ZnGa$_2$Se$_4$(100) grown on Si(100) | ML-r2SCAN+rVV10 with HSE06 band edges | valence band offset of ZnGa$_2$Se$_4$ with respect to Si -0.68 eV
Ag$_2$SeO$_4$(001) grown on MgO(100) | ML-r2SCAN+rVV10 with HSE06 band edges | valence band offset of Ag$_2$SeO$_4$ with respect to MgO -0.16 eV
Xe(100) grown on BiOF(001) | ML-r2SCAN+rVV10 with HSE06 band edges | valence band offset of Xe with respect to BiOF -0.54 eV
I4/mmm KrF2(101) on R-3c Al2O3(01-12), fit 2 | ML-r2SCAN+rVV10 with HSE06 band edges | valence band offset of KrF$_2$ with respect to Al$_2$O$_3$ -0.56 eV
BiOCl(001) grown on Sr$_2$Ta$_2$O$_7$(010) | ML-r2SCAN+rVV10 with HSE06 band edges | valence band offset of BiOCl with respect to Sr$_2$Ta$_2$O$_7$ -0.90 eV
NdNbO$_4$(22$\bar{1}$) grown on InSbS$_3$(001) | ML-r2SCAN+rVV10 with HSE06 band edges (remark: 4f levels left out) | valence band offset of NdNbO$_4$ with respect to InSbS$_3$ -1.66 eV
BP(100) grown on CuScO$_2$(10$\bar{1}$0) | ML-r2SCAN+rVV10 with HSE06 band edges | valence band offset of BP with respect to CuScO$_2$ 1.31 eV
Bi$_2$TeO$_6$(010) grown on In$_2$Si$_2$O$_7$(110) | ML-r2SCAN+rVV10 with HSE06 band edges | valence band offset of Bi$_2$TeO$_6$ with respect to In$_2$Si$_2$O$_7$ 0.93 eV
SrSe(100) grown on Ag$_2$ZnSnS$_4$(001) | ML-r2SCAN+rVV10 with HSE06 band edges | valence band offset of SrSe with respect to Ag$_2$ZnSnS$_4$ -0.09 eV
CaMg$_2$Bi$_2$(0001) grown on GaAs(110) | ML-r2SCAN+rVV10 with HSE06 band edges | valence band offset of CaMg$_2$Bi$_2$ with respect to GaAs 0.89 eV
GdNbO$_4$(010) grown on ZnSe(110) | ML-r2SCAN+rVV10 with HSE06 band edges (remark: 4f levels left out) | valence band offset of GdNbO$_4$ with respect to ZnSe -2.72 eV
R3m MoS2(0001) on R-3c AlF3(10-14) | ML-r2SCAN+rVV10 with HSE06 band edges | valence band offset of MoS$_2$ with respect to AlF$_3$ 7.04 eV
R3c ZnSnO3(11-20) on Fm-3m PbS(110), fit 2 | ML-r2SCAN+rVV10 with HSE06 band edges | valence band offset of ZnSnO$_3$ with respect to PbS -2.76 eV
C2/m NiPS3(001) on Pnma SrGd2O4(100) | ML-r2SCAN+rVV10 with HSE06 band edges (remark: 4f levels left out) | valence band offset of NiPS$_3$ with respect to SrGd$_2$O$_4$ -1.27 eV
trigonal La$_2$O$_3$(0001) grown on monoclinic ZrO$_2$(11$\bar{1}$) | ML-r2SCAN+rVV10 with HSE06 band edges | valence band offset of La$_2$O$_3$ with respect to ZrO$_2$ 0.25 eV
RuSb$_2$(101) grown on LaSF(101), fit 2 | ML-r2SCAN+rVV10 with HSE06 band edges | valence band offset of RuSb$_2$ with respect to LaSF 1.98 eV
BAs(110) grown on Ba$_2$TiSi$_2$O$_8$(100) | ML-r2SCAN+rVV10 with HSE06 band edges | valence band offset of BAs with respect to Ba$_2$TiSi$_2$O$_8$ 4.11 eV
MgS(100) grown on YPO$_4$(100) | ML-r2SCAN+rVV10 with HSE06 band edges | valence band offset of MgS with respect to YPO$_4$ 2.82 eV
Bi$_2$TeO$_6$(010) grown on KMgH$_3$(100) | ML-r2SCAN+rVV10 with HSE06 band edges | valence band offset of Bi$_2$TeO$_6$ with respect to KMgH$_3$ -0.86 eV
HgCdO$_2$(11$\bar{1}$) grown on BaSnO$_3$(110) | ML-r2SCAN+rVV10 with HSE06 band edges | valence band offset of HgCdO$_2$ with respect to BaSnO$_3$ 0.94 eV
BaO$_2$(001) grown on Sc$_2$O$_3$(100) | ML-r2SCAN+rVV10 with HSE06 band edges | valence band offset of BaO$_2$ with respect to Sc$_2$O$_3$ 1.01 eV
Te$_2$O$_5$(10$\bar{1}$) grown on trigonal SiO$_2$(10$\bar{1}$0), fit 2 | ML-r2SCAN+rVV10 with HSE06 band edges | valence band offset of Te$_2$O$_5$ with respect to SiO$_2$ 1.20 eV
MgSb$_2$O$_6$(100) grown on AuI(001) | ML-r2SCAN+rVV10 with HSE06 band edges | valence band offset of MgSb$_2$O$_6$ with respect to AuI -3.28 eV
InGaN$_2$(100) [wurtzite (11-20)] grown on monoclinic ZrO$_2$(110) | ML-r2SCAN+rVV10 with HSE06 band edges | valence band offset of InGaN$_2$ with respect to ZrO$_2$ 1.76 eV
SrF$_2$(110) grown on Ge$_2$Sb$_2$Te$_5$(0001), fit 2 | ML-r2SCAN+rVV10 with HSE06 band edges | valence band offset of SrF$_2$ with respect to Ge$_2$Sb$_2$Te$_5$ -4.16 eV
cubic GeTe(111) grown on FeGa$_3$(001) | ML-r2SCAN+rVV10 with HSE06 band edges | valence band offset of GeTe with respect to FeGa$_3$ 0.62 eV
BaSe(100) grown on CuInS$_2$(110) | ML-r2SCAN+rVV10 with HSE06 band edges | valence band offset of BaSe with respect to CuInS$_2$ -0.60 eV
MgGeO$_3$(110) grown on AlGaAs$_2$(001) [zincblende (100)] | ML-r2SCAN+rVV10 with HSE06 band edges | valence band offset of MgGeO$_3$ with respect to AlGaAs$_2$ -3.72 eV
cubic C(110) grown on RbN$_3$(001) | ML-r2SCAN+rVV10 with HSE06 band edges | valence band offset of C with respect to RbN$_3$ 0.57 eV
Sc$_2$S$_3$(001) grown on tetragonal BaTiO$_3$(110) | ML-r2SCAN+rVV10 with HSE06 band edges | valence band offset of Sc$_2$S$_3$ with respect to BaTiO$_3$ 1.79 eV
I-42d ZnSnAs2(101) on Pnma BaCeO3(001) | ML-r2SCAN+rVV10 with HSE06 band edges | valence band offset of ZnSnAs$_2$ with respect to BaCeO$_3$ 2.50 eV
Pnma BaSi2O5(100) on P4/nmm BiOF(001) | ML-r2SCAN+rVV10 with HSE06 band edges | valence band offset of BaSi$_2$O$_5$ with respect to BiOF 0.92 eV